These calculated values have been blurred a little, so none is exact.

Evaluating the work of adhesion W$_{ad}$ for rigid separation for a MgZr/a-HfO$_{2}$ stack (remark: a learned potential made the glass) with approximate DFT-r2SCAN gives 1.34 J m-2.
The approximate DFT-r2SCAN prediction for the vacancy formation energy of Mo-vacancy-assisted migration of Mo-site Si in bcc Mo (Im$\bar{3}$m) is about 2.99 eV.
Applied to N migration by the vacancy mechanism in MgO (Fm-3m, rock-salt, on O's site, paired with a vacancy of O, charge -1), approximate DFT-HSE06 gives the ΔE$_{m}$ for 3D migration as 5.43 eV.
Within approximate HSE06 + SOC, the valence band offset (AlAs$_{0.625}$P$_{0.375}$ relative to In$_{0.4375}$Al$_{0.1875}$Ga$_{0.375}$P) for an AlP$_{0.375}$As$_{0.625}$/In$_{0.4375}$Al$_{0.1875}$Ga$_{0.375}$P heterostructure (substrate: GaAs(001)) comes to 0.00 eV.
The table lists the approximate DFT-HSE06 E$_{b}$ (positive means attraction) for p-type limit, E$_{F}$ = E$_{v}$ for N on O's site next to a vacancy of Ga in InGaZnO4 (P2/m, an ordered alloy) (remark: the host may rearrange around N_O–v_Ga(+4); N_O–v_Ga(+4) may not be converged; N_O(+5) may not be converged; the host may rearrange around v_Ga(0); v_Ga can rearrange into a lower defect) as about 5.7 eV.
The approximate r2SCAN (VASP, relaxed) prediction for the change in electron Schottky barrier height of In substituting for Si in plane 3 (site 1, 4 Si neighbors) at the a-Ti$_{0.33}$Si$_{0.67}$/Si interface, sample 3 is 0.41 eV.
Property: highest transition-state energy among solute hops; system: B migration by the vacancy mechanism in GaN (P63mc, wurtzite, on Ga's site, paired with a vacancy of Ga, charge -3); approximate DFT-HSE06 value: 1.79 eV.
Going by approximate DFT-HSE06, the E$_{b}$ (positive means attraction) for neutral defects for a B dopant on a Si site neighboring a Ge dopant on a Si site in beta-Si$_{3}$N$_{4}$ should be 0.04 eV.
Modelling Mg on Hf's site next to Zr on Hf's site in HfO2 (Pca21) with approximate DFT-HSE06, one finds that the metastable E$_{CBM}$ - E(-/2-) is about 4.81 eV.
The approximate DFT-r2SCAN Gibbs free energy of grain boundary segregation for yttrium in tungsten at 800 K is -1.88 eV.
The approximate DFT-HSE06 result for the E(0/-) - E$_{VBM}$ of Mg on Si's site next to P on C's site in 4H-SiC (P63mc) is 0.92 eV.
This section concerns O vacancy in monoclinic HfO2 (P21/c), whose E(+/0) - E$_{VBM}$ in approximate DFT-HSE06 is about 3.80 eV.
According to approximate HSE06 + SOC, the valence band offset (AlAs$_{0.3125}$P$_{0.0625}$Sb$_{0.625}$ relative to Al$_{0.5625}$Ga$_{0.4375}$P$_{0.1875}$Sb$_{0.8125}$) for an AlAs$_{0.3125}$P$_{0.0625}$Sb$_{0.625}$/Al$_{0.5625}$Ga$_{0.4375}$P$_{0.1875}$Sb$_{0.8125}$ heterostructure (substrate: GaSb(001)) equals about -0.2 eV.
We report the approximate DFT-HSE06 E(2+/0) - E$_{VBM}$ for a Te dopant on a Sb site neighboring a H interstitial defect in zinc-blende GaSb (F$\bar{4}$3m) (remark: the host may rearrange around Te_Sb–H_i(0); at or just beyond a band edge in HSE06) as 0.34 eV.
For Ir-vacancy-assisted migration of Ir-site Pt in fcc Ir (Fm$\bar{3}$m), the ΔE$_{m}$ for 3D migration expected from approximate DFT-r2SCAN is 3.0 eV.
We consider Mn hopping between interstitial positions in wurtzite GaN (P6$_{3}$mc, +2 charge state, unpaired electrons: 5), for which the approximate DFT-r2SCAN upper bound on the 3D migration barrier is about 1.7 eV.
For a system consisting of a N dopant on an O site neighboring a Si dopant on a La site in hexagonal La$_{2}$O$_{3}$ (P$\bar{3}$m1), the approximate DFT-HSE06 metastable E(4+/3+) - E$_{VBM}$ is about 1.73 eV.
The approximate DFT-HSE06 value of the E(4-/6-) - E$_{VBM}$ for a C dopant on a Si site neighboring a Si vacancy in beta-Si$_{3}$N$_{4}$ (remark: C_Si–v_Si(-4) may not be converged; some electrons of C_Si–v_Si(-6) may be the host's own; C_Si–v_Si(-6) may not be converged; C_Si–v_Si can rearrange into a lower defect) is 4.89 eV.
